Machine-learning estimates, not calculations

{"formula": "cubic HfN(100) on top of cubic LiCl(100)", "xc": "ML-estimated r²SCAN+rVV10", "remark": "this method failed a lab check: work of separation", "W_sep [J m⁻²]": 0.62}
{"formula": "CuAu(101) deposited on BaSO4(100)", "xc": "ML-estimated r²SCAN+rVV10", "remark": "this method failed a lab check: a work of adhesion's change between two substrates", "W_sep [J m⁻²]": 0.49}
{"formula": "hexagonal PtSn(10-10) on top of monoclinic Ta2O5(110)", "xc": "ML-estimated r²SCAN+rVV10", "remark": "this method failed a lab check: work of separation", "W_sep [J m⁻²]": 1.06}
{"formula": "Pnma CaSnO3(010) on P-4m2 InGaP2(112) [zincblende (110)]", "xc": "ML-estimated r²SCAN+rVV10", "W_sep [J m⁻²]": 1.03}
{"formula": "Pm-3m HoTl(100) on Cmce BaSiN2(010)", "xc": "ML-estimated r²SCAN+rVV10", "remark": "this method failed a lab check: work of separation", "W_sep [J m⁻²]": 1.11}
{"formula": "Fd-3m YRh2(111) on Pnma NdGaO3(110)", "xc": "ML-estimated r²SCAN+rVV10", "remark": "this method failed a lab check: work of separation", "W_sep [J m⁻²]": 2.56}
{"formula": "Pna21 CdP2(100) on R-3 Ba2BiSbO6(11-20)", "xc": "ML-estimated r²SCAN+rVV10", "W_sep [J m⁻²]": 0.77}
{"formula": "hexagonal MoN(10-10) on top of cubic CsPbBr3(100)", "xc": "ML-estimated r²SCAN+rVV10", "remark": "this method failed a lab check: work of separation", "W_sep [J m⁻²]": 1.05}